Machine-learning estimates for materials that may not exist (not simulated directly):

Calculations on LaTi3Mn2CoSi2Pd2 [Pm, no. 6] with ML-DFT (r2SCAN) yield a vt of 2.83 km/s.

Calculations on BiTi2CaAs2N [Cmm2, no. 35] with ML-DFT (r2SCAN) yield a vt of 2.24 km/s.

With ML-DFT (r2SCAN), we obtain for IrRh5 [P-62m, no. 189] a vt of 3.17 km/s.

With ML-DFT (r2SCAN), we obtain for Sn4Hf6Se3S [R-3m, no. 166] a vt of 1.94 km/s.

Calculations on WCoCa2O6 [R3, no. 146] with ML-r2SCAN+U yield a vt of 3.14 km/s.

Calculations on MgNd2Ge2 [P4/mbm, no. 127] with ML-DFT (r2SCAN) yield a vt of 2.90 km/s.

With ML-DFT (r2SCAN), we obtain for AuLi2H3 [Cm, no. 8] a vt of 1.76 km/s.

Calculations on Rh5Ga4In3Mg3 [R3m, no. 160] with ML-DFT (r2SCAN) yield a vt of 2.36 km/s.

With ML-DFT (r2SCAN), we obtain for NbSr3LiO6 [R-3c, no. 167] a vt of 3.24 km/s.

Calculations on C15H24N2O4 [P1] with ML-r2SCAN+rVV10 yield a vt of 2.11 km/s.

Calculations on Zn2Ba3Po2As2 [C2/m, no. 12] with ML-r2SCAN+rVV10 yield a vt of 1.77 km/s.

With ML-r2SCAN+rVV10, we obtain for PrSc2Te [Pbcm, no. 57] a vt of 2.60 km/s.

With ML-DFT (r2SCAN), we obtain for Re2V2Ba6N9 [P2/c, no. 13] a vt of 2.30 km/s.

Calculations on RuVLiSi [F-43m, no. 216] with ML-DFT (r2SCAN) yield a vt of 3.98 km/s.

Calculations on U2SbCSeN [R3m, no. 160] with ML-DFT (r2SCAN) yield a vt of 2.07 km/s.

With ML-DFT (r2SCAN), we obtain for Au11Pd7Ni2In12 [P6_3/mmc, no. 194] a vt of 1.57 km/s.